Estimated by a model fitted to DFT

## Cmcm BaPd(010) on Pnma Cr3C2(001)
surrogate r²SCAN+rVV10 results
work of separation: 1.46 J/m2

## Im-3m Mo(110) on Cmc21 WP2(010)
surrogate r²SCAN+rVV10 results
work of separation: 3.39 J/m2

## Fd-3m TiW(100) [bcc (100)] on P4/mmm PdHg(101)
surrogate r²SCAN+rVV10 results
work of separation: 3.31 J/m2

## Pm-3m Fe4N(111) on Fm-3m Rh(111)
surrogate r²SCAN+rVV10 results
work of separation: 5.77 J/m2

## Fm-3m Rb2O(111) on R-3m KErS2(0001)
surrogate r²SCAN+rVV10 results
work of separation: 0.59 J/m2

## Pnnm CrB4(100) on Fm-3m CaF2(111)
surrogate r²SCAN+rVV10 results
remark: this method failed a lab check: work of separation
work of separation: 1.07 J/m2

## I4/m Zr5Te4(110) on Pm-3m RuAl(110)
surrogate r²SCAN+rVV10 results
work of separation: 1.98 J/m2

## Pbcm CaNb2O4(010) on P3121 GeO2(10-10)
surrogate r²SCAN+rVV10 results
work of separation: 2.2 J/m2